Approximate values from a learned model for known or invented materials (not simulated directly):

We ran ML-DFT-r2SCAN on H3Ir (P2/c) and found that its maximum on-site magnetic moment is 0.33 μ_B.
We ran ML-DFT-r2SCAN on W4Zn3MgSr2 (P-4m2) and found that its hyperbolic bandwidth is 0.00 eV.
We ran ML-r2SCAN+rVV10 on Ca20H18Fe3S4O18 (P-1) and found that its energy offset of the next same-spin conduction band is 0.1 eV.
We ran ML-DFT-HSE06 on Sr12Al14O33 (I-4) and found that its real part of the refractive index is 1.63.
We ran ML-r2SCAN + spin-orbit coupling on ZrHg3Te2Cl6 (P21/c) and found that its spin splitting of the valence band is 0.0 meV.
We ran ML-r2SCAN+rVV10 on C24H16Cd2N14O6 (P-1) and found that its VB1–VB2 splitting is 0.06 eV.
When SrSi2O5 (P-1) is calculated with ML-DFT-r2SCAN, the average volume per atom is 11 Å^3/atom.
We ran ML-r2SCAN+rVV10 and r2SCAN on In2Cd2Te5 (Cccm) and found that its hole-polaron binding energy Eb is 16 meV.